# Neural-network predictions (not first-principles results)

* Ta₂LaSrO₃N₃ (space group Pmc2₁): ML-HSE06 hybrid DFT predicted band gap 2.41 eV
* AuAsOSe (space group P21), neutral O vacancy, O-rich: ML-r2SCAN meta-GGA formation energy E_f 2.77 eV